Task: estimate the ML-HSE06 result for Cu(OH)F (P21/c, monoclinic).
Answer: electronic permittivity 2.86

Task: estimate the ML-r²SCAN result for VCoB3 (vanadium cobalt boride) (Cmcm, orthorhombic) (remark: without LO-TO splitting).
Answer: highest zone-center phonon frequency 907 cm-1

Task: estimate the ML-r²SCAN result for Be2BiB3SO7 (Cmcm).
Answer: static dielectric constant 14.2

Task: estimate the ML-r²SCAN result for the Yb–CdS(000-1) interface.
Answer: interface energy -4.80 J/m²

Q: What does ML-r²SCAN give for an isolated Ba impurity in α-Ta?
A: The heat of solution from its element is 5.01 eV.

Task: estimate the ML-r2SCAN+rVV10 result for a-Si0.62Ge0.24Nb0.14Ox (remark: a learned potential made the glass).
Answer: density 2.81 g/cm³

Q: What does ML-r2SCAN+rVV10 give for BaMnPbI2O2 (R-3m, rhombohedral)?
A: The predicted band gap is 2.44 eV.

Q: What does ML-r2SCAN+rVV10 give for a film of Fm-3m SrO(100) on P63/mmc Mg(10-10) (remark: this method failed a lab check)?
A: The work of separation is 0.83 J/m².